Values estimated by a neural network for real and hypothetical materials (not calculations)

Crystal, Symmetry, Case, Theory, Formation energy [eV]
Al3AsS3, P1, "V_S^{0}, S-rich", ML-r²SCAN, 3.37
CuV2O6, P21/c, "neutral V vacancy, V-rich", ML-r²SCAN, 11.15
CsNa2BS3, Pmmn, "V_S^{0}, S-rich", ML-r2SCAN+rVV10, 3.97
Ba4P2O, I4/mmm, "V_P^{0}, P-rich", ML-r2SCAN+rVV10, 3.31
La3RhC4, Immm, "V_C^{0}, C-rich", ML-r²SCAN, 1.30
Ti8Ta17W7, Fm-3m, "V_Ti^{0}, Ti-rich", ML-r²SCAN, 2.10
RbGdO2, R-3m, "neutral Rb vacancy, Rb-rich", ML-r²SCAN, 3.49
KCs2As, Pmmn, "V_K^{0}, K-rich", ML-r²SCAN, 0.94
Ba3LaTe4, C2/m, "V_Te^{0}, Te-rich", ML-r²SCAN, 4.58
Ga7Pd, I4/mmm, "V_Ga^{0}, Ga-rich", ML-r²SCAN, -0.17
Pb3MgHf4O14, R-3m, "V_O^{0}, O-rich", ML-r²SCAN, 0.19
Ta2Cu3Pd3, P4mm, "neutral Cu vacancy, Cu-rich", ML-r²SCAN, 1.23